crystal  symmetry  system  theory  lattice thermal conductivity along [001] [W/m-K]
BiGa<sub>3</sub>(BS<sub>3</sub>)<sub>4</sub>  #155  calculated at 300 K  ML-r²SCAN  2.14
La<sub>3</sub>VO<sub>7</sub>  #20  calculated at 300 K  ML-r²SCAN  2.23
Li<sub>2</sub>RuGeS<sub>4</sub>  #7  calculated at 300 K  ML-r²SCAN  9.3
BaSrCdSb<sub>2</sub>  #36  calculated at 300 K  ML-r2SCAN+rVV10  1.21
Sr3YbAuO6  R-3c  at 300 K  ML-r²SCAN  5.5
Cr<sub>2</sub>InAuSe<sub>6</sub>  #9  calculated at 300 K  ML-r2SCAN+rVV10  2.69
TiGe3O8  R-3m  at 300 K  ML-r²SCAN  21.3
Sr<sub>8</sub>Ca<sub>6</sub>Zn<sub>2</sub>Ir<sub>3</sub>O<sub>22</sub>  #2  calculated at 300 K  ML-r²SCAN  2.20
Na5Li5Mg2Cd2O9  Cmc21  at 300 K  ML-r²SCAN  2.14
Rb<sub>2</sub>Mg(CO<sub>3</sub>)<sub>2</sub>  #99  calculated at 300 K  ML-r²SCAN  0.96
Bi<sub>8</sub>B<sub>4</sub>Se<sub>12</sub>S<sub>4</sub>I<sub>3</sub>Br  #123  calculated at 300 K  ML-r²SCAN  0.45
RbCu3O2  P-3m1  at 300 K  ML-r²SCAN  0.72